Surrogate-model predictions

compound; symmetry; case; theory; remark; result
cubic GaAs; -; nearest-neighbor pair of a F atom at an interstitial site and a Ti_Ga substitution; ML-estimated HSE06; -; pair binding energy for a Fermi level at mid-gap 0.66 eV
4H-SiC; P63mc; Mn at a Si site next to an extra, interstitial Mn atom; ML-predicted HSE06; -; binding energy (positive if they attract) (Mn_Si(0) + Mn_i(+1) → Mn_Si–Mn_i(+1)) 1.78 eV
sapphire (Al2O3); -; nearest-neighbour configuration of Li on the Al sublattice and the C-on-O substitution; ML-HSE06; shallow levels aren't counted; distance of the -3/-4 level below the conduction band 2.55 eV
cubic BN; -; Fe_B-Mg_B pair; ML-estimated HSE06; shallow levels aren't counted; -1/-2 ionization level above the VBM 4.75 eV
α-quartz SiO2; -; Na at a Si site beside C in place of one Si atom; ML-predicted HSE06; -; binding energy (positive if they attract) (C_Si(0) + Na_Si(+1) → C_Si–Na_Si(+1)) 1.79 eV
wurtzite ZnO; -; complex of the P_O substitutional defect and an interstitial C atom at nearest-neighbour separation; estimated HSE06; -; binding energy for E_F pinned at the conduction band's bottom 0.63 eV
rutile TiO2; -; 1NN complex of the Al_Ti substitutional defect with substitutional B on the Ti site; estimated HSE06; shallow levels aren't counted; transition level above valence band (+1/0) 0.5 eV
monoclinic HfO2; -; Na_Hf substitutional defect with C at a site normally held by O as its nearest neighbour; surrogate HSE06; shallow levels aren't counted; (+3/+1) level measured from the valence band maximum 2.38 eV